| compound | space group | theory | room-temperature resistivity [micro-ohm cm] |
|---|---|---|---|
| rhombohedral Hf2TiC2 | R-3m | ML-r2SCAN | 23.8 |
| cubic TiPt7 | Fm-3m | ML-PBEsol | 20.1 |